A fitted model's guesses for possibly hypothetical materials:

La2Co3PtSb4 (P-3m1)
functional: ML-r²SCAN
E$_f$: -0.6 eV/atom

La$_6$BiAs$_4$ (lanthanum bismuth arsenide) (Cmcm)
functional: ML-r²SCAN
E$_f$: -1.6 eV/atom